Estimated by a model fitted to DFT

- 4H-SiC, Si-on-C substitution directly beside interstitial Cl: ML-estimated HSE06 charge-neutral pair binding energy 0.62 eV